Estimates, from a fitted model

Columns: ML-estimated bandgap [electronvolts]; ML-estimated room-temperature thermal conductivity [W/(m K)]; ML-estimated Young's modulus E [GPa]
In2Ga4Pb4S13 (Pbam, #55), 2.0, 0.80, 51
Tl3.6K0.4Sn5S12, 1.8, 0.80, 36
Li2ZnSn3S8, 2.1, 1.58, 62
Cs2TlAlCuCl8, 2.7, 0.494, 16
BeGa4Se7, 2.7, 2.21, 68
Li2Ga2SnS6, 3.1, 2.45, 48
Si3ZnAg2S8, 3.2, 0.86, 52
Cd0.2Pb0.8I2, 2.5, 0.367, 20
Sr3Sc2Ge3O12, 4.9, 3.50, 170
CsLiIn2Se4, 2.5, 1.11, 31
BaLi1.8K0.2GeSe4, 2.5, 1.30, 43
Cd0.07In0.92As0.93Se0.08, 0.57, 5.0, 65
Sr3Fe2H8O10, 2.7, 2.39, 90
K2PdN2, 1.1, 3.23, 49
Ti0.97Hf0.03Se2, 0.06, 3.67, 56
Cs4CdCl5.1Br0.9, 5.3, 0.412, 19